crystal	symmetry	case	functional	result
Mn4ZnSbIr	P-3m1	(10-12) surface	ML-RPBE	DFT (RPBE) adsorption energy for H* -0.43 eV
YRu2Ca2	I4/mmm	(001) surface	ML-r2SCAN	energy of hydrogen adsorption with the regularized-restored SCAN (r²SCAN) functional -0.68 eV
Sr2AgAu2	Immm	(123) surface	an ML model of the study of adsorption in HSE06 (starting from r²SCAN's structures)	ΔE_ads(CO) at the HSE06 level -0.50 eV
Tm2Pd3In	P-3m1	(11-20) surface	ML-RPBE	DFT (RPBE) adsorption energy for H* -0.32 eV
ordered Bi2Se2.5S0.5	C2/m	(110)-oriented surface	an ML model of the study of adsorption in HSE06 (starting from r²SCAN's structures)	energy of fluorine adsorption with the Heyd–Scuseria–Ernzerhof (HSE06) functional 0.58 eV
B3 Co3 Fe9 Lu1 Ta2	P6/mmm	(10-10)-oriented surface	ML-RPBE	DFT (RPBE) adsorption energy for H* -0.80 eV
yttrium oxytungstate	P321	(20-21)-oriented surface	ML-RPBE	DFT (RPBE) adsorption energy for H* -0.17 eV
Sn1 Ti1 Zn1	Amm2	(113)-oriented surface	ML-RPBE	ΔE_CO* (RPBE) -1.53 eV